Predictions of a model fitted to DFT for known or invented materials (not first-principles results)

Calculations on an oxygen monovacancy in H26C28N6O11 (Ima2) with ML-DD-RSH-CAM (remark: further charges may be stable) yield a donor level (0/1+) above Ev of 1.3 eV.
Calculations on the LaAl0.25In0.75O3/Sr0.5Ca0.5Zr0.5Ti0.5O3 heterojunction, pseudomorphic on K0.5Ag0.5NbO3(001) with an ML model of a dielectric-dependent hybrid + spin-orbit coupling (remark: this method failed a lab check) yield a conduction band discontinuity ΔEc (positive if higher in Sr0.5Ca0.5Zr0.5Ti0.5O3) of -1.2 eV.
With ML-PBEsol, we obtain for Nb2CuSi2 (P4/mbm) a formation energy from the elements of -0.5 eV atom⁻¹.
Calculations on MgSc2O4 (Cmc2_1) with ML-r²SCAN yield a directionally averaged lattice thermal conductivity κl at 300 K for a monoisotopic composition (Peierls–Boltzmann equation, r2SCAN) of 7 W m-1 K-1.
With ML-r²SCAN+rVV10 with HSE06 band edges, we obtain for I-42m Cu2ZnGeSe4(001) on Pnma LaFeO3(100) a valence band discontinuity ΔEv (positive if higher in Cu2ZnGeSe4) of 2.0 eV.
Calculations on Zn on Co's site in Zn3CoSe4 (P-4m2) with ML-HSE06 (remark: further charges may be stable) yield a donor level (0/1+) above Ev of 0.0 eV.
With ML-r²SCAN, we obtain for a CoTa/a-HfO2 stack (remark: a learned potential made the glass) a work per unit area to separate the interface without relaxation of 3.2 J/m².
With ML-r²SCAN, we obtain for an amorphous SiO2/HfO2 gate stack with 50% Mg–50% Tm oxide dipole layer (remark: a learned potential made the glass; this method failed a lab check; the HfO2 is largely crystalline) a Vth shift of -0.29 V.
Calculations on the (10-12) surface plane of Sc2Se3 (P-31c) with ML-RPBE yield a RPBE ΔE_ads(*N) of 1.5 eV.
With ML-r²SCAN, we obtain for the (210) surface plane of NbRuB2 (Pnma) an E_vac − EF of 4.6 eV.
Calculations on the cerium (111)/magnesium oxide (110) interface with ML-r²SCAN+rVV10 with HSE06 band edges yield a barrier height ΦBn of 2.2 eV.
Calculations on a cubic TmMg (110) contact on orthorhombic barium zinc fluoride (010) with ML-r²SCAN+rVV10 with HSE06 band edges (remark: this method failed a lab check; 4f levels left out) yield a barrier height ΦBn of 0.5 eV.
Calculations on beryllium on the boron site in Mg2(BO3)F (Pnma) with ML-r²SCAN with HSE06 band edges (remark: further charges may be stable) yield an acceptor level (1−/0) above Ev of 1.9 eV.
Calculations on I-4 Ni3P(110) on F-43m AgI(111)B with ML-r²SCAN+rVV10 (remark: this method failed a lab check) yield a work of separation of 0.9 J/m².
With an ML model of the study of adsorption in HSE06 (starting from r²SCAN's structures), we obtain for the (001) surface plane of ordered Pt3Ga0.5Al0.5 (P4/mmm) a DFT-HSE06 adsorption energy of atomic fluorine of -0.1 eV.
Calculations on ordered ZnTe0.25S0.75 (Pmn2_1) with ML-r²SCAN yield a high-frequency relative permittivity of 6.0.
With ML-r²SCAN+rVV10 with HSE06 band edges, we obtain for the niobium nitride (100)/ML MoSSe (Se side down) junction (remark: this method failed a lab check) a barrier height ΦBn of 0.4 eV.
Calculations on the (Ti_Bi + Bi_Ti) defect complex in Ti3Bi (Pm-3n) (charge: 0) with ML-r²SCAN yield a site-exchange energy for two neighboring atoms of 1.7 eV.
With ML-r²SCAN+rVV10, we obtain for glassy SiWON (16.8 at.% Si, 16.2 at.% W, 36.9 at.% O and 30.2 at.% N) (remark: a learned potential made the glass) a modulus of elasticity in tension of 115 GPa.
Calculations on Zn2Ti2SnO7 (Cmcm) with ML-r²SCAN yield a conduction-band effective mass of 2.2 m0.
With ML-DD-RSH-CAM with spin-orbit coupling, we obtain for Ba2CaTi3O9 (P4/mmm) an estimated band gap Eg of 4.0 eV.
Calculations on PbInAlTe4 (P4/nbm) with ML-r²SCAN yield an estimated band gap Eg of 1.1 eV.
With ML-r²SCAN+rVV10, we obtain for C7F9CuClN (C2/c) a conduction-band effective mass of 7 m0.
Calculations on Mg3SSe2 (Cc) with ML-r²SCAN and r²SCAN+rVV10 yield a high-frequency relative permittivity of 4.1.